Estimates, from a fitted model

For each compound: ML-estimated high-frequency dielectric constant; ML-estimated bulk modulus B [GPa]; ML-estimated band-gap energy [electron volts]; ML-estimated formation enthalpy per atom [eV/atom]; ML-estimated Debye temperature Θ_D [K]
SiLa0.72Bi11.28O20 is 5.7 73 3.24 -1.59 247
NiGeO3 is 3.89 203 3.77 -1.72 607
manganese nickel chloride MnNiCl6 is 4.96 22.5 1.42 -1.02 246
cadmium iodide CdI is 5.9 20.0 2.48 -0.51 123
europium aluminum selenide EuAlSe3 is 6.9 46.1 1.57 -1.56 213
indium gallium arsenide In0.12Ga0.88As is 11.2 71 1.23 -0.39 323
NiS1.85Se0.15 is 10.3 89 0.44 -0.42 408
hafnium yttrium oxide Hf0.48Y0.52O1.9 is 4.02 172 5.03 -3.86 511
Br0.01Cl0.99 is 3.33 5.8 3.26 -0.16 146
Ge2Sb2SeS4 is 11.3 32.4 1.51 -0.33 226
Zn0.05Ni0.95O (Fm-3m) is 5.2 192 3.89 -1.27 589
iron zinc oxide Fe2.05Zn0.8O4 is 5.1 185 1.90 -1.73 544
aluminum indium nitride Al0.5In0.5N (P63mc) is 5.1 167 2.80 -0.83 554
Gd3TaO7 is 4.44 142 4.52 -3.66 413
copper zinc titanium oxide Cu3ZnTi4O12 is 6.1 201 1.84 -2.40 571
SnNCl is 4.60 40.2 2.51 -0.50 260
Cs3DyICl5 is 2.68 14.5 5.46 -2.34 132
H2O5TeZn is 3.25 78 3.83 -1.30 399
zinc iron phosphide Zn9Fe2P8 is 10.8 80 1.23 -0.42 384
thallium copper sulfide Tl0.36Cu1.44S is 9.5 50 1.10 -0.26 188
SrBiFeO4 (I4/mmm) is 5.5 94 2.02 -2.03 334
BaSr3Cd2Sb2As2 is 9.5 39.2 0.90 -0.99 215
Nb3N5 is 13.3 287 1.40 -0.96 614
LiGeSbO5 is 3.21 98 4.49 -1.95 481